# Approximate values from a learned model for possibly hypothetical materials (not simulated directly)

According to an ML model of a dielectric-dependent hybrid + SOC, the junction between β-AlIn$_{0.25}$Ga$_{0.75}$O$_3$ and β-Al$_{0.25}$In$_{0.25}$Ga$_{1.5}$O$_3$ (substrate: β-Al$_2$O$_3$(001)) (remark: this method failed a lab check) has a valence band discontinuity ΔE$_v$ (positive if higher in β-AlIn$_{0.25}$Ga$_{0.75}$O$_3$) of -0.2 eV.
According to an ML model of a dielectric-dependent hybrid + SOC, the junction between LaScO$_3$ and LaSc$_{0.5}$In$_{0.5}$O$_3$ (substrate: LaYO$_3$(001)) (remark: this method failed a lab check) has a valence band discontinuity ΔE$_v$ (positive if higher in LaScO$_3$) of 0.0 eV.
At the ML model of a dielectric-dependent hybrid + SOC level, the junction between LaLu$_{0.75}$Y$_{0.25}$O$_3$ and SrHfO$_3$ (substrate: PbHfO$_3$(001)) (remark: this method failed a lab check) shows a valence band discontinuity ΔE$_v$ (positive if higher in LaLu$_{0.75}$Y$_{0.25}$O$_3$) of 0.9 eV.
At the ML model of a dielectric-dependent hybrid + SOC level, the junction between β-Al$_{0.75}$In$_{0.5}$Ga$_{0.75}$O$_3$ and β-Al$_{0.75}$Ga$_{1.25}$O$_3$ (substrate: β-Al$_{1.5}$Ga$_{0.5}$O$_3$($\bar{2}$01)) (remark: this method failed a lab check) shows a valence band discontinuity ΔE$_v$ (positive if higher in β-Al$_{0.75}$In$_{0.5}$Ga$_{0.75}$O$_3$) of 0.5 eV.